# Approximate values from a learned model for materials that may not exist (not simulated directly)

Compound, Functional, Remark, CBM of the second layer relative to the first layer [eV]
interface of AlAs₀.₅₆₂₅Sb₀.₄₃₇₅ with InP grown on In₀.₈₁₂₅Al₀.₁₈₇₅As(001), ML-HSE06+SOC, this method failed a lab check, -0.57
Zn0.9375Cd0.0625S0.375Te0.625/In0.5Al0.5As on GaAs0.5Sb0.5(110), ML-HSE06+SOC, this method failed a lab check, -0.25
In0.9375Ga0.0625As/Al0.0625Ga0.9375As0.75Sb0.25 on InP(001), ML-HSE06+SOC, this method failed a lab check, 0.49
interface of Si₀.₀₉₃₇₅Ge₀.₉₀₆₂₅ with Sn grown on AlAs₀.₁₂₅Sb₀.₈₇₅(110), ML-HSE06+SOC, this method failed a lab check, 0.81
interface of In₀.₃₇₅Ga₀.₆₂₅As₀.₁₂₅Sb₀.₈₇₅ with GaSb grown on GaSb(001), ML-HSE06+SOC, this method failed a lab check, 0.26
interface of In₀.₃₇₅Ga₀.₆₂₅As with In₀.₈₇₅Ga₀.₁₂₅As grown on In₀.₉₃₇₅Ga₀.₀₆₂₅P(001), ML-HSE06+SOC, this method failed a lab check, -0.18
interface of Zn₀.₆₂₅Mg₀.₃₇₅S₀.₁₂₅Te₀.₈₇₅ with ZnTe grown on CdTe(110), ML-HSE06+SOC, this method failed a lab check, 0.07
interface of Si₀.₀₆₂₅Ge₀.₉₃₇₅ with Si₀.₇₁₈₇₅Ge₀.₂₁₈₇₅Sn₀.₀₆₂₅ grown on GaAs(110), ML-HSE06+SOC, this method failed a lab check, -0.23
interface of GaN with Mg₀.₃₇₅Zn₀.₆₂₅O grown on Cd₀.₁₈₇₅Zn₀.₈₁₂₅O(0001), ML-HSE06+SOC, this method failed a lab check, 0.23
interface of Mg₀.₂₅Zn₀.₇₅O with Al₀.₅₆₂₅Ga₀.₄₃₇₅N grown on In₀.₁₂₅Ga₀.₈₇₅N(0001), ML-HSE06+SOC, this method failed a lab check, 0.63
interface of AlAs₀.₈₁₂₅Sb₀.₁₈₇₅ with Ge grown on InP(001), ML-HSE06+SOC, this method failed a lab check, -0.39
Zn0.4375Mg0.5625Se/InAs0.3125P0.6875 on GaAs(001), ML-HSE06+SOC, this method failed a lab check, -0.61
interface of MgS with Hg₀.₃₁₂₅Zn₀.₆₈₇₅Se grown on InP(001), ML-HSE06+SOC, this method failed a lab check, -1.43
interface of In₀.₃₁₂₅Ga₀.₆₈₇₅N with In₀.₀₆₂₅Al₀.₀₆₂₅Ga₀.₈₇₅N grown on AlN(0001), ML-HSE06+SOC, this method failed a lab check, 0.77
In0.125Al0.875As0.9375P0.0625/In0.25Al0.4375Ga0.3125As0.875P0.125 on GaP0.5625Sb0.4375(001), ML-HSE06+SOC, this method failed a lab check, -0.01
interface of In₀.₂₅Ga₀.₇₅As₀.₇₅Sb₀.₂₅ with In₀.₅Ga₀.₅As grown on InP(001), ML-HSE06+SOC, this method failed a lab check, -0.15
interface of Cd₀.₁₂₅Zn₀.₈₇₅O with In₀.₁₈₇₅Al₀.₆₂₅Ga₀.₁₈₇₅N grown on ZnO(0001), ML-HSE06+SOC, this method failed a lab check, 0.85
interface of Si₀.₃₇₅Ge₀.₅₆₂₅Sn₀.₀₆₂₅ with Al₀.₁₈₇₅Ga₀.₈₁₂₅As grown on Ge(110), ML-HSE06+SOC, this method failed a lab check, 0.17
interface of In₀.₉₃₇₅Ga₀.₀₆₂₅P with GaP grown on GaAs(001), ML-HSE06+SOC, this method failed a lab check, 0.18
interface of In₀.₃₇₅Ga₀.₆₂₅As₀.₆₈₇₅Sb₀.₃₁₂₅ with In₀.₇₅Al₀.₂₅As₀.₇₅Sb₀.₂₅ grown on InP(001), ML-HSE06+SOC, this method failed a lab check, 0.07
Zn0.3125Cd0.6875Se/In0.625Ga0.375As0.5625P0.4375 on InP(001), ML-HSE06+SOC, this method failed a lab check, 0.01
interface of Al₀.₆₂₅Ga₀.₃₇₅N with In₀.₁₂₅Al₀.₈₇₅N grown on GaN(0001), ML-HSE06+SOC, this method failed a lab check, -0.13
interface of In₀.₆₂₅Ga₀.₃₇₅As with InAs grown on InP(001), ML-HSE06+SOC, this method failed a lab check, -0.10
In0.9375Al0.0625P/Al0.3125Ga0.6875As0.8125P0.1875 on GaAs(001), ML-HSE06+SOC, this method failed a lab check, 0.40
interface of CdSe with AlAs₀.₂₅Sb₀.₇₅ grown on GaSb(001), ML-HSE06+SOC, this method failed a lab check, 1.11
interface of InAs with InAs₀.₃₇₅P₀.₆₂₅ grown on InP(001), ML-HSE06+SOC, this method failed a lab check, 0.30
Ge/Si0.875Ge0.125 on In0.3125Ga0.6875As(110), ML-HSE06+SOC, this method failed a lab check, -0.16
In0.3125Ga0.6875As/In0.5Al0.5As on GaAs(001), ML-HSE06+SOC, this method failed a lab check, 0.42
interface of In₀.₃₁₂₅Al₀.₀₆₂₅Ga₀.₆₂₅As₀.₆₈₇₅Sb₀.₃₁₂₅ with Zn₀.₄₃₇₅Mg₀.₅₆₂₅Se grown on InP(001), ML-HSE06+SOC, this method failed a lab check, 0.53
interface of In₀.₃₇₅Ga₀.₆₂₅As₀.₈₁₂₅P₀.₁₈₇₅ with In₀.₁₈₇₅Al₀.₈₁₂₅As grown on GaAs(001), ML-HSE06+SOC, this method failed a lab check, 0.39
interface of In₀.₃₁₂₅Ga₀.₆₈₇₅As₀.₀₆₂₅Sb₀.₉₃₇₅ with Al₀.₈₇₅Ga₀.₁₂₅Sb grown on InP(001), ML-HSE06+SOC, this method failed a lab check, 0.18
interface of In₀.₆₈₇₅Ga₀.₃₁₂₅Sb with In₀.₅Al₀.₅Sb grown on GaSb(001), ML-HSE06+SOC, this method failed a lab check, 0.57